compound & space group & functional & Debye temp. (from avg. phonon frequency) [K] \\
\hline
YPd3Zn2 & C2/m & ML-r²SCAN & 252 \\
Sr4SiNiS4 & P3m1 & ML-r²SCAN & 336 \\